Surrogate-model predictions

Compound & Functional & Separation work [J/m²] \\
\hline
HoHg(111)/Ta$_{2}$GaC(0001) interface & estimated r2SCAN+rVV10 & 3.3 \\
CrB$_{4}$(100)/NiAs(10$\bar{1}$0) interface & estimated r2SCAN+rVV10 & 2.9 \\